We used a machine-learned model to estimate what the named method would give for every value below; these are not calculations or measurements. Some random noise has been added.

Going by ML-predicted HSE06 hybrid DFT, the capture energy (drop in energy on adding one neutral interstitial to the neutral cluster) for the vacancy-centred Al3V cluster in diamond cubic Si (Fd-3m) after capturing interstitial copper should be about 1.7 eV.
For interstitial Au next to interstitial Ta in diamond cubic Si (Fd-3m), the binding energy of the complex (neutral pair from neutral constituents, > 0 is attractive) expected from ML-predicted HSE06 hybrid DFT is 0.94 eV.
Method: ML-predicted HSE06 hybrid DFT; property: attachment energy (one extra neutral interstitial joining a neutral cluster, positive if bound); structure: a single boron interstitial trapped by the dopant-decorated vacancy SiV in Ge; value: 6.0 eV.
In the case of Ga on Ge's site next to interstitial Cu in diamond-cubic Ge (Fd-3m), the pairing energy (isolated defects minus complex) for neutral pair from neutral constituents from ML-predicted HSE06 hybrid DFT is 0.9 eV.
This section concerns the Be–Sn complex (BeGe–SnGe) in zincblende Si$_{0.5}$Ge$_{0.5}$ (alloy with ordered site occupancy), whose binding energy E$_b$ (neutral defects, energy released on pairing) in ML-predicted HSE06 hybrid DFT is 0.2 eV.
The ML-predicted HSE06 hybrid DFT prediction for the neutral-interstitial binding energy of the tantalum interstitial held at the dopant-decorated vacancy Si4V in diamond-cubic Ge (Fd-3m) is about 3.6 eV.
For a vacancy with one Be on neighbouring lattice sites in diamond-cubic Ge after capturing a single manganese interstitial, the interstitial binding energy (relative to the existing neutral cluster and a distant neutral interstitial, positive if bound) expected from ML-predicted HSE06 hybrid DFT is 3.5 eV.
As for a pair made of a substitutional vanadium atom and a substitutional Ru atom in diamond-cubic germanium (No. 227), the binding energy (positive if they attract) (between neutral defects) with ML-predicted HSE06 hybrid DFT comes out at about 2.3 eV.
Within the ML-predicted HSE06 hybrid DFT approximation, the pair binding energy (neutral pair from neutral constituents, positive if bound) for Ta on Ge's site next to interstitial Ta in zinc-blende SiGe (F-43m, an ordered alloy) takes the value 1.6 eV.
With exchange and correlation described by ML-predicted HSE06 hybrid DFT, the binding energy (positive if they attract) (between neutral defects) for Fe on Ge's site next to interstitial Mn in zinc-blende SiGe (F-43m, an ordered alloy) is 1.7 eV.
ML-predicted HSE06 hybrid DFT complex binding energy (neutral pair from neutral constituents, energy released on pairing) for a tellurium–nitrogen defect pair (Te_Ge–N_Ge) in Ge: about 2.3 eV.
ML-predicted HSE06 hybrid DFT puts the binding energy of the complex for neutral defects (positive if bound) for Be on Si's site next to La on Ge's site in zinc-blende SiGe (F-43m, an ordered alloy) at about 1.6 eV.
If you need the trap binding energy (last interstitial only, all species neutral, positive if trapped) for the complex formed when one silver atom in an interstitial position joins a dopant-vacancy complex of composition Se3V in diamond cubic Si (Fd-3m), ML-predicted HSE06 hybrid DFT gives 2.68 eV.
For reference, the ML-predicted HSE06 hybrid DFT interstitial-to-cluster binding energy for the complex formed when the O_i defect joins a single SbV defect in α-germanium (remark: all defects neutral) is 1.82 eV.
As for a complex of a substitutional lanthanum dopant and a substitutional cadmium dopant in diamond-cubic germanium (Fd-3m, #227), the binding energy of the complex (isolated defects minus complex) for neutral pair from neutral constituents with ML-predicted HSE06 hybrid DFT comes out at 1.2 eV.
